compound & space group & method & remark & estimated band gap [eV] \\
\hline
ZrTaN3 & P1 & ML-HSE06 & - & 2.02 \\
indium monosulfide & R$\bar{3}$m, #166 & ML-HSEsol & - & 1.56 \\
C$_{9}$H$_{12}$ClN$_{3}$O$_{4}$ & P$\bar{1}$, #2 & ML-G0W0 with spin-orbit coupling & - & 4.77 \\
Cs$_{3}$La$_{2}$CeTe$_{6}$ & C2/m, #12 & ML-HSE06 & - & 2.64 \\
YCu$_{3}$Ti$_{4}$O$_{12}$ & Im$\bar{3}$, #204 & ML-HSE06 & - & 0.00 \\
NaAl$_{2}$CuW$_{4}$O$_{16}$ & P1, #1 & ML-HSE06 & - & 2.40 \\
RbAsSe$_{2}$ & C2/c, #15 & ML-HSE06 & - & 2.21 \\
BaNdAlO$_{4}$ & Cmcm, #63 & ML-HSE06 & 4f levels left out & 4.39 \\